Estimates from a network trained on simulations for possibly hypothetical materials

When LaMnF$_7$ [P2$_1$/c, monoclinic] is calculated with ML-r²SCAN+U, the d(log moment)/d(log volume) is 0.07.
When Al8SbTe2 [C2/m] is calculated with ML-r2SCAN meta-GGA, the imaginary part of the dielectric constant due to interband transitions at 2 eV is 27.1.
When Y$_2$RhSn$_2$ [C2/m, monoclinic] is calculated with ML-r2SCAN meta-GGA, the density is 7.14 g/cm³.
When HoRh$_3$As$_2$ [C2/m, monoclinic] is calculated with ML-r2SCAN meta-GGA, the cohesive energy per atom with spin-orbit coupling (SOC) is 5.19 eV atom⁻¹.
We ran ML-r²SCAN+rVV10 on a-(HfO$_2$)$_{0.516}$(SiO$_2$)$_{0.432}$(Al$_2$O$_3$)$_{0.053}$ (remark: a learned potential made the glass) and found that its mean bond length ⟨d⟩ is 1.919 angstrom.
When Li$_6$LaPaAg$_2$O$_9$ [P2$_1$/c, monoclinic] is calculated with ML-r²SCAN shifted to the HSE06 gap, the direct-transition absorption onset at α = 1 × 10⁴ cm⁻¹ is 2.01 eV.
When In incorporated on the Cd sublattice in wurtz-kesterite Ag$_2$CdSnS$_4$ is calculated with ML-HSE06 hybrid DFT (remark: further charges may be stable), the transition level ε(0/+) measured down from the CBM is 0.00 eV.
When Zr10Ti2In3Bi2Sb3 [P3m1] is calculated with ML-r2SCAN meta-GGA, the smallest principal plasma frequency is 1.45 eV.
When Y$_3$Ni$_8$Sn [R3m, rhombohedral] is calculated with ML-r2SCAN meta-GGA, the imaginary part of the dielectric constant due to interband transitions at 1.5 eV is 28.9.
When Zr$_3$Rh$_2$AsIn$_3$ [P$\bar{6}$, hexagonal] is calculated with ML-DFT-LDA, the E is 149 GPa.
We ran ML-r²SCAN+U shifted to the HSE06 gap on CoBO$_3$ [R$\bar{3}$c, rhombohedral] and found that its birefringence in the long-wavelength limit is 0.100.
We ran ML-r2SCAN meta-GGA on Rh$_2$SiAg [Pmc2$_1$, orthorhombic] and found that its imaginary part of the dielectric constant due to interband transitions at 2 eV is 17.5.